Within ML-DFT-r2SCAN, rhombohedral Mg$_{2}$BiSbO$_{6}$ (R3) (T = 300 K) is found to have a lattice thermal conductivity κ$_{pure}$ of isotopically pure material of 4.9 W/(m·K).

cubic MgY$_{2}$S$_{4}$ (Fd$\bar{3}$m) (temperature: 300) was studied in ML-r²SCAN+rVV10, where its isotropic average of the lattice thermal conductivity tensor at 300 K without isotopic disorder (phonon Boltzmann equation, r2SCAN meta-GGA) equals 8.9 W/(m·K).

Within ML-r²SCAN+rVV10, Cs6Nb2TeSeS6 (No. 6) (at 300 kelvin) is found to have a lattice thermal conductivity κ$_{pure}$ of isotopically pure material of 0.264 W/(m·K).

Within ML-DFT-r2SCAN, Zr2Ti3GeO12 (P1) is found to have an isotropic average of the lattice thermal conductivity tensor at 300 K without isotopic disorder (phonon Boltzmann equation, r2SCAN meta-GGA) of 3.12 W/(m·K).

Within ML-DFT-r2SCAN, SrGaSnH (P3m1) (at 300 K) is found to have a lattice thermal conductivity κ$_{pure}$ of isotopically pure material of 6.4 W/(m·K).

Within ML-r²SCAN+U, monoclinic potassium tetratitanate (K$_{2}$Ti$_{4}$O$_{9}$) (C2/c) (T = 300 K) is found to have a lattice thermal conductivity κ$_{pure}$ of isotopically pure material of 2.32 W/(m·K).

Within ML-r²SCAN+rVV10, monoclinic LuSiS$_{3}$ (C2/m) (T = 300 K) is found to have a lattice thermal conductivity κ$_{pure}$ of isotopically pure material of 5.2 W/(m·K).

Within ML-r²SCAN+rVV10, monoclinic K$_{2}$Au$_{2}$ThTe$_{4}$ (C2/m) (temperature: 300) is found to have an isotropic average of the lattice thermal conductivity tensor at 300 K without isotopic disorder (phonon Boltzmann equation, r2SCAN meta-GGA) of 0.51 W/(m·K).

Within ML-DFT-r2SCAN, Y4C3 (I-43d) (temperature: 300) is found to have an isotropic average of the lattice thermal conductivity tensor at 300 K without isotopic disorder (phonon Boltzmann equation, r2SCAN meta-GGA) of 3.8 W/(m·K).

Within ML-r²SCAN+rVV10, LaOCl (P4/nmm) (at 300 K) is found to have a lattice thermal conductivity κ$_{pure}$ of isotopically pure material of 6.3 W/(m·K).

trigonal Zr$_{2}$Ti$_{2}$ZnP$_{6}$O$_{24}$ (P312) (T = 300 K) was studied in ML-DFT-r2SCAN, where its lattice thermal conductivity κ$_{pure}$ of isotopically pure material equals 1.45 W/(m·K).

Within ML-DFT-r2SCAN, AgMn2GaS4 (I-42m) (at 300 K) is found to have a lattice thermal conductivity κ$_{pure}$ of isotopically pure material of 2.60 W/(m·K).

Within ML-r²SCAN+rVV10, BeSi2Sb2 (I-4) (at 300 K) is found to have a lattice thermal conductivity κ$_{pure}$ of isotopically pure material of 55 W/(m·K).

Within ML-r²SCAN+rVV10, Sn8Te7S (P-1) is found to have an isotropic average of the lattice thermal conductivity tensor at 300 K without isotopic disorder (phonon Boltzmann equation, r2SCAN meta-GGA) of 1.08 W/(m·K).

Within ML-DFT-r2SCAN, cubic BeCr$_{2}$S$_{4}$ (Fd$\bar{3}$m) (T = 300 K) is found to have a lattice thermal conductivity κ$_{pure}$ of isotopically pure material of 29.9 W/(m·K).

Within ML-DFT-r2SCAN, CsGa3(TeO3)2F6 (P63mc) (at 300 K) is found to have a lattice thermal conductivity κ$_{pure}$ of isotopically pure material of 1.90 W/(m·K).

K4Sr3Sn2I2Cl6 (P-1) (at 300 K) was studied in ML-r²SCAN+rVV10, where its lattice thermal conductivity κ$_{pure}$ of isotopically pure material equals 0.70 W/(m·K).

monoclinic LaAuRuSe$_{3}$ (P2$_{1}$/c) was studied in ML-r²SCAN+rVV10, where its isotropic average of the lattice thermal conductivity tensor at 300 K without isotopic disorder (phonon Boltzmann equation, r2SCAN meta-GGA) equals 1.08 W/(m·K).

monoclinic SrTiZrO$_{5}$ (P2$_{1}$/c) (T = 300 K) was studied in ML-DFT-r2SCAN, where its lattice thermal conductivity κ$_{pure}$ of isotopically pure material equals 2.81 W/(m·K).

orthorhombic AgCNO (Cmcm) (T = 300 K) was studied in ML-DFT-r2SCAN, where its lattice thermal conductivity κ$_{pure}$ of isotopically pure material equals 1.45 W/(m·K).

RbLuCdTe3 (Cmcm) was studied in ML-r²SCAN+rVV10, where its isotropic average of the lattice thermal conductivity tensor at 300 K without isotopic disorder (phonon Boltzmann equation, r2SCAN meta-GGA) equals 1.02 W/(m·K).

BaY2S4 (Pnma) (at 300 K) was studied in ML-DFT-r2SCAN, where its lattice thermal conductivity κ$_{pure}$ of isotopically pure material equals 3.4 W/(m·K).

triclinic Ra$_{2}$SbAsF$_{14}$ (P$\bar{1}$) (T = 300 K) was studied in ML-DFT-r2SCAN, where its lattice thermal conductivity κ$_{pure}$ of isotopically pure material equals 0.56 W/(m·K).

hexagonal yttrium scandate (YScO$_{3}$) (P6$_{3}$cm) (T = 300 K) was studied in ML-DFT-r2SCAN, where its lattice thermal conductivity κ$_{pure}$ of isotopically pure material equals 11.0 W/(m·K).